Properties predicted by machine learning for possibly hypothetical materials (not calculations):

NbAl$_2$C$_3$ (#143)
functional: ML-r2SCAN+rVV10
estimated band-gap energy: 0.0 eV

TaCr2 on BAs(001)
functional: ML-r2SCAN with HSE06 band edges
remark: this method failed a lab check
φ$_{Bn}$: 1.1 eV